Surrogate-model predictions

Calculations on the vacancy-Li pair (VO–LiHf) in ordered Hf0.5Zr0.5O2 (Pc, monoclinic) (an ordered alloy) with estimated HSE06 (remark: shallow levels aren't counted) yield a transition level ε(+1/-1) measured from the VBM of 1.31 eV.

With surrogate HSE06, we obtain for the Ti-Cl pair (TiSi–ClO) in zircon (ZrSiO4) a complex binding energy (energy cost of separating the pair) for Cl_{O}⁺¹ + Ti_{Si}⁻¹ ⇌ (Cl_{O}–Ti_{Si})⁰ of 1.08 eV.